Surrogate-model predictions

Calculations on MoP(10-10)/RbHoO2(10-11) with estimated r²SCAN+rVV10 (remark: this method failed a lab check: work of separation) yield an interfacial work of separation of 0.54 J/m2.

With estimated r²SCAN+rVV10, we obtain for MoP(10-11)/Be(0001) an interfacial work of separation of 3.21 J/m2.